Q: What does ML-DFT (r2SCAN) give for Lu2TiO5 (Pnma) (at 300 kelvin)?
A: The heat capacity at constant volume (C_v) is 2.51 MJ/(m³ K).

Q: What does ML-DFT (r2SCAN) give for ScTi3CrGa2Au (P4/mmm)?
A: The maximum sphere-projected spin moment is 2.12 μ_B.

Task: estimate the ML-DFT (r2SCAN) result for Zr2Pd2AlSb (I-42d).
Answer: thin-film piezo coefficient e31f (max.) 0.229 C m⁻²

Task: estimate the ML-r2SCAN+U result for Mg2MnO3F (P4/nmm).
Answer: c_V(298 K) 0.777 J g⁻¹ K⁻¹

Q: What does ML-r2SCAN + spin-orbit coupling give for Cs3PaTe8 (I-42m)?
A: The valence-band spin-splitting coefficient α is 0.0948 eV Å.

Q: What does ML-DFT (r2SCAN) give for Fe23O32 (Cm)?
A: The maximum IR mode intensity is 3943 km/mol.

Q: What does ML-PBE0 give for SnP2O7 (Pnnm)?
A: The net magnetization is 0.000 Bohr magnetons per atom.

Task: estimate the ML-DFT (r2SCAN) result for Mg12Ti4AlCr2 (F-43m).
Answer: g(E_F) 0.476 per eV per atom